A fitted model's guesses for known or invented materials.

Crystal; Method; Shortest interatomic distance across the interface [Å]
TiAl(101) with a PdGe(111) overlayer; ML-r2SCAN+rVV10; 2.5
GeSb2Te4(0001) with a K2S(111) overlayer; ML-r2SCAN+rVV10; 3.5
Ge2As2Te5(0001) with an Ag(111) overlayer; ML-r2SCAN+rVV10; 2.8
hexagonal MoTe2(0001) with a ZnAs(001) overlayer; ML-r2SCAN+rVV10; 3.2
ZnSe(110) with a fcc Co(100) overlayer; ML-r2SCAN+rVV10; 2.4
I4/mmm Pa(101) on Pm-3m YPt3(100); ML-r2SCAN+rVV10; 2.7
BaSnO3(100) with a Ru5Si3(010) overlayer, fit 4; ML-r2SCAN+rVV10; 1.7
AgI(110) with a LiNbO2(0001) overlayer; ML-r2SCAN+rVV10; 2.7
ZrSi(010) with a LaAsTe(001) overlayer; ML-r2SCAN+rVV10; 2.7
Im-3m Ir3Ge7(100) on Cmce Bi2TeO6(010); ML-r2SCAN+rVV10; 1.9
AlP(110) with a Ru(0001) overlayer; ML-r2SCAN+rVV10; 2.3
Fm-3m Pb(110) on I4/mcm Ba3SiO5(112); ML-r2SCAN+rVV10; 2.3